Estimated by a model fitted to DFT

Task: estimate the ML-r²SCAN+rVV10 result for a film of Au(100) on Pd4S(110).
Answer: interface separation energy 2.98 J/m2

Task: estimate the ML-r²SCAN+rVV10 result for a film of Ca4As2O(001) on ZnSe2(100).
Answer: interface separation energy 1.57 J/m2

Q: What does ML-r²SCAN+rVV10 give for a film of In(110) on PbClF(001) (remark: this method failed a lab check: work of separation)?
A: The interface separation energy is 0.28 J/m2.

Task: estimate the ML-r²SCAN+rVV10 result for a film of HfB12(100) on hexagonal Co(0001).
Answer: interface separation energy 4.76 J/m2

Task: estimate the ML-r²SCAN+rVV10 result for Ba(110) on top of HfC(001) (rock salt structure) (remark: this method has passed no lab check, and failed one on pairs that react).
Answer: work of interfacial separation per unit area 1.26 J/m2

Q: What does ML-r²SCAN+rVV10 give for a film of VRh3(110) on Sc2Se3(001) (remark: this method failed a lab check: work of separation)?
A: The interface separation energy is 2.17 J/m2.

Q: What does ML-r²SCAN+rVV10 give for a film of TaB2(0001) on Re(10-10)?
A: The interface separation energy is 6.2 J/m2.

Q: What does ML-r²SCAN+rVV10 give for a film of CuInS2(110) on Li2Te(110)?
A: The interface separation energy is 0.49 J/m2.

Q: What does ML-r²SCAN+rVV10 give for a film of VN(100) on YPt3(111)?
A: The interface separation energy is 2.27 J/m2.

Task: estimate the ML-r²SCAN+rVV10 result for a film of Ni5Ge3(110) on ZnO(0001)A (remark: this method failed a lab check: work of separation).
Answer: interface separation energy 2.4 J/m2

Q: What does ML-r²SCAN+rVV10 give for Fm-3m ThP(100) on P4/nmm Ta2Se(001)?
A: The interface separation energy is 0.69 J/m2.

Task: estimate the ML-r²SCAN+rVV10 result for P63/mmc SrAgP(10-10) on Fdd2 Ba3P4(110).
Answer: interface separation energy 0.76 J/m2

Task: estimate the ML-r²SCAN+rVV10 result for a film of Au(110) on Zr(0001).
Answer: interface separation energy 3.98 J/m2

Task: estimate the ML-r²SCAN+rVV10 result for a film of Fe3Al(100) on V(100).
Answer: interface separation energy 6.09 J/m2

Task: estimate the ML-r²SCAN+rVV10 result for Im-3m Cs(111) on P6/mmm NdGa2(0001).
Answer: interface separation energy 0.9 J/m2

Q: What does ML-r²SCAN+rVV10 give for Sc(0001) on Sr-ended SrHfO3(101) (orthorhombic perovskite structure) (remark: this method failed a lab check: a work of adhesion's change between two substrates)?
A: The work of interfacial separation per unit area is 1.53 J/m2.

Q: What does ML-r²SCAN+rVV10 give for a film of Ta(110) on Ge(100) (remark: this method failed a lab check: work of separation)?
A: The interface separation energy is 3.02 J/m2.

Task: estimate the ML-r²SCAN+rVV10 result for a film of Ru(0001) on HfN(100).
Answer: interface separation energy 3.46 J/m2

Q: What does ML-r²SCAN+rVV10 give for a film of V(110) on NiMnSb(110)?
A: The interface separation energy is 4.13 J/m2.

Task: estimate the ML-r²SCAN+rVV10 result for a film of Tc(0001) on MgPSe3(0001) (remark: this method failed a lab check: work of separation).
Answer: interface separation energy 2.22 J/m2

Q: What does ML-r²SCAN+rVV10 give for a film of Ta(110) on BeSiN2(100) (remark: this method failed a lab check: work of separation)?
A: The interface separation energy is 3.26 J/m2.

Task: estimate the ML-r²SCAN+rVV10 result for a film of AuSn4(010) on ZrB2(10-11).
Answer: interface separation energy 1.86 J/m2

Q: What does ML-r²SCAN+rVV10 give for a film of TaS3(10-2) on PrH2(111)?
A: The interface separation energy is 1.29 J/m2.

Q: What does ML-r²SCAN+rVV10 give for a film of ZrAl3(001) on Pt2Si3(0001)?
A: The interface separation energy is 3.16 J/m2.